Rough figures, taken from calculations and perturbed at random.

The entry for migration of the Al_Ga–Vac_Ga pair in zinc-blende gallium phosphide (F-43m, 3- charge state) records the approximate hybrid DFT (HSE06) energy of the highest-lying transition state in which the impurity atom moves as about 1.69 eV.
The approximate hybrid DFT (HSE06) functional places the energy of the highest-lying transition state in which the impurity atom moves for W migration by the vacancy mechanism in SnO2 (P42/mnm, rutile, on Sn's site, paired with a vacancy of Sn, charge -2) at 3.08 eV.
Entry for migration of the S_C–Vac_C pair in diamond-cubic carbon (Fd-3m, neutral charge state) (remark: The program warned of excitonic_instability at the lowest form or on the highest hop, so an electronic state may not be the lowest): approximate DFT (r2SCAN) energy of the highest-lying transition state in which the impurity atom moves = 7.89 eV.
Approximate DFT (r2SCAN) predicts the energy of the highest-lying transition state in which the impurity atom moves for migration of the B_Ga–Vac_Ga pair in β-gallium oxide (C2/m, 3- charge state) to be about 2.16 eV.
